Estimates for ideal, clean interfaces

surrogate r2SCAN+rVV10 run on LaMg(100) [Pm-3m] covered by Co2Si(100) [Pnma] finished: work of separation = 3.8 J m⁻²
surrogate r2SCAN+rVV10 run on Ca3VN3(010) [Cmcm] covered by TaO2(100) [P42/mnm] (remark: this method failed a lab check: work of separation) finished: work of separation = 1.12 J m⁻²
surrogate r2SCAN+rVV10 run on Th3N4(0001) [R-3m] covered by Ac(100) [Fm-3m] (remark: this method failed a lab check: work of separation) finished: work of separation = 1.62 J m⁻²
surrogate r2SCAN+rVV10 run on TbHg(111) [Pm-3m] covered by Sb(0001) [R-3m] finished: work of separation = 1.99 J m⁻²
surrogate r2SCAN+rVV10 run on Ba2PCl(10-14) [R-3m] covered by Fe(110) [Im-3m] (remark: this method failed a lab check: work of separation) finished: work of separation = 1.68 J m⁻²
surrogate r2SCAN+rVV10 run on Fm-3m Au(110) on P4/nmm ZrSiSe(001) finished: work of separation = 0.84 J m⁻²
surrogate r2SCAN+rVV10 run on P6/mmm MgB2(10-10) on P-3m1 Ag2F(10-10) finished: work of separation = 2.95 J m⁻²
surrogate r2SCAN+rVV10 run on MgGeAs2(001) [I-42d] covered by BaSnO3(100) [Pm-3m] finished: work of separation = 1.77 J m⁻²